| Formula | Symmetry | Theory | Onset of direct absorption at 10 per μm [eV] |
|---|---|---|---|
| K2LiAlBi2 | Ibam | ML-r2SCAN shifted to the HSE06 gap + SOC | 1.6 |